Task: estimate the ML-r²SCAN+rVV10 result for a film of Cu(001) on tetragonal zirconia-structured ZrO₂(101) (remark: this method failed a lab check).
Answer: work of separation W_sep 1.05 J/m^2